Machine-learning estimates, not calculations

{"compound": "rhombohedral HgIn(10-14)/cubic ZrO₂(111) junction", "method": "ML-predicted r2SCAN+rVV10", "remark": "this method failed a lab check: work of separation", "work of separation (WoS) [J m-2]": 0.6}
{"compound": "CsCl-type PrHg(100)/cubic LaRh₂(100) junction", "method": "ML-predicted r2SCAN+rVV10", "work of separation (WoS) [J m-2]": 3.4}
{"compound": "P63/mmc Pt2B(0001) on P4/mbm Nb3B2(110)", "method": "ML-predicted r2SCAN+rVV10", "work of separation (WoS) [J m-2]": 4.7}
{"compound": "P63/mmc BaAgSb(0001) on F-43m AlSb(111)B", "method": "ML-predicted r2SCAN+rVV10", "work of separation (WoS) [J m-2]": 0.9}
{"compound": "tetragonal CuAu(110)/cubic Cu₃Au(111) junction", "method": "ML-predicted r2SCAN+rVV10", "work of separation (WoS) [J m-2]": 2.9}
{"compound": "tetragonal PbTiO₃(100)/tetragonal AgLaOS(102) junction", "method": "ML-predicted r2SCAN+rVV10", "work of separation (WoS) [J m-2]": 1.6}
{"compound": "cubic CaO(100)/orthorhombic Sr₂Ta₂O₇(010) junction", "method": "ML-predicted r2SCAN+rVV10", "work of separation (WoS) [J m-2]": 0.7}
{"compound": "half-Heusler YNiSb(110)/orthorhombic GeSe(001) junction", "method": "ML-predicted r2SCAN+rVV10", "work of separation (WoS) [J m-2]": 1.4}
{"compound": "Heusler Co₂FeSi(111)/L21 Co₂FeAl(110) junction", "method": "ML-predicted r2SCAN+rVV10", "work of separation (WoS) [J m-2]": 4.5}
{"compound": "fluorite-type PrH₂(111)/rhombohedral RbDyO₂(10-14) junction", "method": "ML-predicted r2SCAN+rVV10", "remark": "this method failed a lab check: work of separation", "work of separation (WoS) [J m-2]": 1}
{"compound": "cubic ZrIr₃(111)/orthorhombic NiGe(011) junction", "method": "ML-predicted r2SCAN+rVV10", "work of separation (WoS) [J m-2]": 3.3}
{"compound": "Fm-3m LaSe(100) on I4/mmm Hf3Te2(001)", "method": "ML-predicted r2SCAN+rVV10", "work of separation (WoS) [J m-2]": 0.8}
{"compound": "TiO₂(100) (P4₂/mnm)/trigonal CaMg₂N₂(0001) junction", "method": "ML-predicted r2SCAN+rVV10", "work of separation (WoS) [J m-2]": 1}
{"compound": "tetragonal TaP(103)/phase III KNO₃(11-20) junction", "method": "ML-predicted r2SCAN+rVV10", "remark": "this method failed a lab check: work of separation", "work of separation (WoS) [J m-2]": 0.6}
{"compound": "trigonal Zr₅Te₆(11-20)/cubic Rb₂SnCl₆(110) junction", "method": "ML-predicted r2SCAN+rVV10", "remark": "this method failed a lab check: work of separation", "work of separation (WoS) [J m-2]": 1.3}
{"compound": "hexagonal NbAu₂(10-11)/cubic PbSe(100) junction", "method": "ML-predicted r2SCAN+rVV10", "remark": "this method failed a lab check: work of separation", "work of separation (WoS) [J m-2]": 1.5}
{"compound": "tetragonal ZrH₂(112)/cubic Ge(110) junction", "method": "ML-predicted r2SCAN+rVV10", "remark": "this method failed a lab check: work of separation", "work of separation (WoS) [J m-2]": 2.1}
{"compound": "tetragonal Sr₄As₂O(101)/orthorhombic FeP₂(001) junction", "method": "ML-predicted r2SCAN+rVV10", "work of separation (WoS) [J m-2]": 1.5}
{"compound": "orthorhombic YGe(010)/cubic AgBr(110) junction", "method": "ML-predicted r2SCAN+rVV10", "remark": "this method failed a lab check: work of separation", "work of separation (WoS) [J m-2]": 1.4}
{"compound": "cubic InSb(100)/cubic RuSi(100) junction", "method": "ML-predicted r2SCAN+rVV10", "work of separation (WoS) [J m-2]": 1.9}
{"compound": "P212121 Ag2GeO3(011) on P212121 Ag2SiO3(011)", "method": "ML-predicted r2SCAN+rVV10", "work of separation (WoS) [J m-2]": 1.9}
{"compound": "cubic LaB₆(111)/orthorhombic CaTi₂O₄(010) junction", "method": "ML-predicted r2SCAN+rVV10", "work of separation (WoS) [J m-2]": 1.7}
{"compound": "PbFCl-type LaSF(001)/tetragonal LaCuOS(102) junction", "method": "ML-predicted r2SCAN+rVV10", "work of separation (WoS) [J m-2]": 1}
{"compound": "α-V₂C(010)/hexagonal Hf₂S(0001) junction", "method": "ML-predicted r2SCAN+rVV10", "work of separation (WoS) [J m-2]": 4.7}